ML estimates for materials that may not exist:

formula & functional & remark & zero-frequency dielectric constant \\
\hline
amorphous Ta54Y32Hf14 oxide & ML-r2SCAN meta-GGA & a learned potential made the glass & 19.1 \\
melt-quenched amorphous Y$_{0.75}$W$_{0.25}$O$_{0.479}$N$_{0.93}$ & ML-r2SCAN meta-GGA & a learned potential made the glass & 21.1 \\
melt-quenched amorphous 89.5SiO$_2$–10.5Li$_2$O (mol%) & ML-r2SCAN meta-GGA & a learned potential made the glass & 4.66 \\
amorphous Ge45Zr27Ti15Bi13 oxide & ML-r2SCAN meta-GGA & a learned potential made the glass & 14.5 \\
melt-quenched amorphous Si$_{22}$Te$_{42}$S$_{36}$ & ML-r2SCAN meta-GGA & a learned potential made the glass & 11.1 \\
amorphous Nb54N46 oxide & ML-r2SCAN meta-GGA & a learned potential made the glass & 19.0 \\
melt-quenched amorphous 50ZrO$_2$–36TiO$_2$–14TeO$_2$ (mol%) & ML-r2SCAN meta-GGA & a learned potential made the glass & 23.7 \\
amorphous Si59Mo31Hf10 oxide & ML-r2SCAN meta-GGA & a learned potential made the glass & 6.40 \\
melt-quenched amorphous 38.3Y$_2$O$_3$–32.6HfO$_2$–25.5ZrO$_2$–3.5B$_2$O$_3$ (mol%) & ML-r2SCAN meta-GGA & a learned potential made the glass & 19.4 \\
amorphous Ti70Zr30 oxynitride with 41% N & ML-r2SCAN meta-GGA & a learned potential made the glass & 34.0 \\
melt-quenched amorphous 76.8ZnO–8.1Ga$_2$O$_3$–15.1SnO$_2$ (mol%) & ML-r2SCAN meta-GGA & a learned potential made the glass & 13.2 \\
melt-quenched amorphous 52.9SnO$_2$–24.3In$_2$O$_3$–22.8Ga$_2$O$_3$ (mol%) & ML-r2SCAN meta-GGA & a learned potential made the glass & 14.4 \\
melt-quenched amorphous 74ZnO–14ZrO$_2$–12SnO$_2$ (mol%) & ML-r2SCAN meta-GGA & a learned potential made the glass & 15.3 \\
melt-quenched amorphous Si$_{0.64}$Mg$_{0.36}$O$_{0.854}$N$_{0.524}$ & ML-r2SCAN meta-GGA & a learned potential made the glass & 8.1 \\
melt-quenched amorphous Ge$_{28}$Se$_{44}$Te$_{28}$ & ML-r2SCAN meta-GGA & a learned potential made the glass & 12.6 \\
melt-quenched amorphous 47.9B$_2$O$_3$–17.4Nb$_2$O$_5$–34.7SrO (mol%) & ML-r2SCAN meta-GGA & a learned potential made the glass & 9.2 \\
melt-quenched amorphous 51WO$_3$–27ZrO$_2$–22SiO$_2$ (mol%) & ML-r2SCAN meta-GGA & a learned potential made the glass & 9.8 \\
melt-quenched amorphous 42Ta$_2$O$_5$–33Ga$_2$O$_3$–25Bi$_2$O$_3$ (mol%) & ML-r2SCAN meta-GGA & a learned potential made the glass & 18.0 \\
melt-quenched amorphous Si$_{0.6}$Y$_{0.4}$O$_{1.287}$N$_{0.342}$ & ML-r2SCAN meta-GGA & a learned potential made the glass & 10.8 \\
melt-quenched amorphous Ge$_3$Se$_{52}$Te$_{45}$ & ML-r2SCAN meta-GGA & a learned potential made the glass & 22.4 \\
amorphous Sr60Fe40 oxide & ML-r2SCAN meta-GGA & a learned potential made the glass & 13.0 \\
melt-quenched amorphous 88.3ZnO–6.1In$_2$O$_3$–5.6Ga$_2$O$_3$ (mol%) & ML-r2SCAN meta-GGA & a learned potential made the glass & 12.7 \\
amorphous C47Ti21La20Hf12 oxide & ML-r2SCAN meta-GGA & a learned potential made the glass & 14.5 \\
melt-quenched amorphous Y$_9$Sb$_7$As$_6$S$_{78}$ & ML-r2SCAN meta-GGA & a learned potential made the glass & 9.8 \\
amorphous In50Ta44Ge6 oxide & ML-r2SCAN meta-GGA & a learned potential made the glass & 17.0 \\
amorphous Pb57Hf43 oxide & ML-r2SCAN meta-GGA & a learned potential made the glass & 21.2 \\
amorphous Si53Zr47 oxynitride with 48% N & ML-r2SCAN meta-GGA & a learned potential made the glass & 15.5 \\
melt-quenched amorphous 60TiO$_2$–40SiO$_2$ (mol%) & ML-r2SCAN meta-GGA & a learned potential made the glass & 12.0 \\
amorphous P65Si35 oxide & ML-r2SCAN meta-GGA & a learned potential made the glass & 4.58 \\
amorphous Ga33Sb26Zn21Sn20 oxide & ML-r2SCAN meta-GGA & a learned potential made the glass & 13.6 \\
amorphous La67Si27Hf6 oxynitride with 63% N & ML-r2SCAN meta-GGA & a learned potential made the glass & 24.7 \\
melt-quenched amorphous 54.8TiO$_2$–21.5HfO$_2$–16.1ZrO$_2$–7.5La$_2$O$_3$ (mol%) & ML-r2SCAN meta-GGA & a learned potential made the glass & 25.4 \\